Neither calculated nor measured, every value below is a machine-learned model's estimate of what the named method would find. Some random noise has been added.

The ML-estimated r2SCAN+rVV10 value of the impurity-modified work of separation for Rh(111) in contact with PtSi(011) (MnP structure) across an interface containing Cl at a coverage of 0.38 ML (remark: this method has passed no lab check, and failed one on pairs that react) is 0.9 J/m2.
The work of adhesion (energy per area to part the interface into relaxed surfaces, leaving the impurity where the energy is lower) that ML-estimated r2SCAN assigns to CoAl(110) deposited over 0.44 ML of B on V-ended aluminium diboride-type VB2(0001) (remark: not checked against measurements) is 4.3 J/m².
ML-estimated r2SCAN | one Zn atom in an interstitial position at the Si(111) face beneath a layer of Rh2Si (remark: an idealized interface) | interface segregation energy | -2.61 eV
In this work, the defect-pair binding energy (all species neutral, positive for attraction) for a defect pair in litharge-type SnO with the N_i defect next to a single C interstitial at the ML-estimated HSE06 level is 2.16 eV.
The value we adopt for the ML-estimated r2SCAN segregation energy (final minus initial energy as the dopant leaves the semiconductor interior for the best interface site) of interstitial O at the interface of Si(001) with an overlayer of PdGe (MnP type) (remark: an idealized interface) is about -0.23 eV.
Applied to Hf5Ge3 on Si(001) with interstitial B at the interface (remark: an idealized interface), ML-estimated r2SCAN gives the dopant segregation energy (positive if the dopant prefers the semiconductor interior to every interface site) as -3.2 eV.
